According to ML-r2SCAN with HSE06 band edges, a LaIr2 contact to Si (110), with La segregated at the interface (remark: this method failed a lab check) has a Schottky barrier Φn of 0.54 eV.
According to an ML model of the study of adsorption in HSE06+D4 (starting from r2SCAN's structures), the (0001) surface of RbBa7Si3HgSb19 in No. 143 has an E_ads of CO (HSE06+D4) of -0.32 eV.